Machine-learning estimates, not calculations

compound; space group; case; theory; remark; result
4H-SiC; P63mc; Li on Si's site next to a vacancy of C; surrogate HSE06 hybrid DFT; shallow levels aren't counted; transition level above valence band (0/-1) 1.26 eV
monoclinic HfO2; -; Hf-on-O antisite complexed with a La dopant on a Hf site; surrogate HSE06 hybrid DFT; shallow levels aren't counted; transition level above valence band (+3/+1) 3.36 eV
α-Al2O3; -; Y dopant on an Al site complexed with a Zr dopant on an Al site; surrogate HSE06 hybrid DFT; shallow levels aren't counted; transition level above valence band (-1/-2) 7.88 eV
rock-salt MgO; -; Cu_{i} migration, neutral; ML-estimated r2SCAN meta-GGA; -; migration barrier 0.3 eV